# Predictions of a model fitted to DFT for real and hypothetical materials (not simulated directly)

1. trigonal Ni2In3(01-11) on orthorhombic Ag2BaSnSe4(010): ML-r²SCAN+rVV10 with HSE06 band edges (remark: this method failed a lab check) n-type Schottky barrier 0.7 eV
2. Cmcm BaPd(010) on I-42m Cu2CdSnTe4(103): ML-r²SCAN+rVV10 with HSE06 band edges (remark: this method failed a lab check) n-type Schottky barrier 0.1 eV
3. hexagonal Hf5Ge3(10-10) on rhombohedral MoS2(0001): ML-r²SCAN+rVV10 with HSE06 band edges (remark: this method failed a lab check) n-type Schottky barrier 0.6 eV
4. Pm-3m TiIr3(110) on P21/c ZnAs2(100): ML-r²SCAN+rVV10 with HSE06 band edges (remark: this method failed a lab check) n-type Schottky barrier 0.5 eV
5. tetragonal Ti5Te4(110) on PuBr3-type DyCl3(001): ML-r²SCAN+rVV10 with HSE06 band edges (remark: this method failed a lab check; 4f levels left out) n-type Schottky barrier 0.3 eV
6. cubic LuPd(110) on cubic MgS(100): ML-r²SCAN+rVV10 with HSE06 band edges (remark: this method failed a lab check) n-type Schottky barrier 0.7 eV
7. β-MoTe2(001) on tetragonal BaTe3(100): ML-r²SCAN+rVV10 with HSE06 band edges (remark: this method failed a lab check) n-type Schottky barrier 0.5 eV
8. orthorhombic PtGe(001) on tetragonal BaTiO3(110): ML-r²SCAN+rVV10 with HSE06 band edges (remark: this method failed a lab check) n-type Schottky barrier 0.0 eV